Q: What does ML-r2SCAN give for LiLaTe2 (space group P2/m)?
A: The E_f is -1.58 eV per atom.

Task: estimate the ML-r2SCAN result for Cr and Cu on each other's sites in CuCr2S4 (space group Fd-3m) (charge: 0).
Answer: close anti-site pair energy 1.85 eV

Q: What does ML-r2SCAN give for an amorphous SiO2–HfO2 dielectric stack incorporating a layer of Pb–Sc–O with cation fractions of 75% Pb and 25% Sc (remark: a learned potential made the glass; this method failed a lab check; the HfO2 is largely crystalline)?
A: The gate threshold voltage shift is -0.759 V.

Task: estimate the ML-r2SCAN result for the Sr3CdNb2O9 (01-12) surface (space group P-3m1).
Answer: IP 5.83 eV

Q: What does ML-r2SCAN with HSE06 band edges give for a N substitutional on O in Ba4Nb2TeO12 (space group R3m) (growth conditions giving the lowest defect formation energy) (remark: further charges may be stable)?
A: The formation energy for EF in the middle of the band gap is 4.01 eV.

Q: What does ML-r2SCAN give for pentatantalum trisilicide deposited on InAlP2(110)?
A: The energy per unit interface area is 1.34 J/m^2.

Q: What does ML-r2SCAN+rVV10 give for amorphous Hf–Si–Al–O (18.5 at.% Hf, 10.3 at.% Si, 5.5 at.% Al and 65.8 at.% O) (remark: a learned potential made the glass)?
A: The density is 6.35 g cm⁻³.

Q: What does ML-r2SCAN+rVV10 with HSE06 band edges give for tetragonal KAgO(110) on top of tetragonal tin dioxide (100)?
A: The ΔEv (KAgO relative to SnO2) is 2.47 eV.

Task: estimate the ML-HSE06 result for Ag3NiNbO5 (space group P4mm).
Answer: predicted Eg 1.66 eV

Q: What does ML-r2SCAN give for Sr3MnN4 (space group Pmn2_1)?
A: The E_f is -0.78 eV per atom.

Task: estimate the ML-r2SCAN+rVV10 with HSE06 band edges result for the D03 triiron silicide (110)/NaCl-type lithium iodide (100) interface (remark: this method failed a lab check).
Answer: electron injection barrier 2.38 eV

Q: What does ML-r2SCAN give for Ag3HgBiF8 (space group Pmma)?
A: The bulk modulus B is 61 GPa.

Task: estimate the ML-r2SCAN with HSE06 band edges result for a C substitutional on As in GaAl2As3 (space group Cc) (growth conditions giving the lowest defect formation energy) (remark: further charges may be stable).
Answer: formation energy for EF in the middle of the band gap 1.05 eV

Task: estimate the ML-r2SCAN+D3 result for amorphous AsSbTeSe (atomic ratio As:Sb:Te:Se = 16:20:39:25) (remark: a learned potential made the glass).
Answer: predicted band gap excluding tail states 1.12 eV

Q: What does ML-r2SCAN on a learned potential's paths give for vacancy-mediated vanadium self-diffusion in Ti8V2B7 (space group P-4m2) (path: the easiest)?
A: The diffusion energy barrier is 2.52 eV.

Task: estimate the ML-r2SCAN+rVV10 with HSE06 band edges result for monolayer PtS2 on HfSiS (remark: this method failed a lab check).
Answer: electron injection barrier 0.66 eV